Q: What does ML-HSE give for RbK2NpS4 [P2/m]?
A: The predicted bandgap energy is 1.65 eV.

Q: What does ML-HSE give for BaSrCaPb4S7 [Pm]?
A: The predicted bandgap energy is 1.99 eV.

Task: estimate the ML-HSE result for Ni(SCN)2 [C2/m].
Answer: predicted bandgap energy 2.99 eV

Task: estimate the ML-HSE result for Cs2CeS3 [Cmcm].
Answer: predicted bandgap energy 2.21 eV

Q: What does an ML model of an optimally tuned hybrid with spin-orbit coupling give for Rb2HgCd2Te4 [Ibam]?
A: The predicted bandgap energy is 2.27 eV.

Q: What does ML-HSE give for V2Mn4Ga3 [P212121]?
A: The predicted bandgap energy is 0.00 eV.

Task: estimate the ML-HSE result for CdIr2O4 [Fd-3m].
Answer: predicted bandgap energy 2.17 eV

Task: estimate the ML-HSE result for Bi3TaO7 [C2221].
Answer: predicted bandgap energy 3.37 eV

Task: estimate the ML-GW (G₀W₀@HSE06) result for ZnIn2SnAs4 [I-42m].
Answer: predicted bandgap energy 0.61 eV

Task: estimate the ML-HSE result for Sn4ScB3O10 [P21/c].
Answer: predicted bandgap energy 3.26 eV

Q: What does ML-HSE give for YAgSb2 [P4/nmm]?
A: The predicted bandgap energy is 0.00 eV.

Q: What does ML-G0W0 with spin-orbit coupling give for CsLiPb2I6 [Pmc21]?
A: The predicted bandgap energy is 2.84 eV.

Q: What does ML-HSE give for Pu3AsN3 [R-3]?
A: The predicted bandgap energy is 0.00 eV.

Q: What does ML-HSE give for Sr2CdUO6 [P21/c]?
A: The predicted bandgap energy is 3.82 eV.

Q: What does ML-HSE give for CdZn(CN2)2 [I212121]?
A: The predicted bandgap energy is 4.07 eV.

Q: What does ML-HSE give for NaCd6InS8 [P-1]?
A: The predicted bandgap energy is 2.21 eV.